Properties predicted by machine learning for materials that may not exist (not calculations):

Compound, Space group, Method, ε_s
Mn2SeSO10, C2/c, ML-r²SCAN+U and HSE06, 9.4
Mg3Ge3V2O12, R-3c, ML-r²SCAN+U and PBEsol+U, 13.2
olivine-type MgAl2S4, -, ML-HSEsol, 9.8
SrNbO3F, P-1, ML-r²SCAN and HSE06, 12.5
Sr3Mo2O9, R-3c, ML-r²SCAN+U, 19.1
ZnCl2, Pa-3, ML-PBE0, 11.7
CaMg2Sc3O6F3, Cm, ML-DFT (r2SCAN), 14.8
As2Mg3, C2, ML-r²SCAN and r²SCAN+rVV10, 12.9
RbAu(SO4)2, P-1, ML-DFT (r2SCAN), 5.86
AsTeO4Br, Pnma, ML-DFT (r2SCAN), 15.6
CeO2, Fm-3m, ML-r²SCAN and HSE06, 26.4
BiAlO3, I-42d, "ML-r²SCAN+U+rVV10, with HSE06's ε∞", 31.5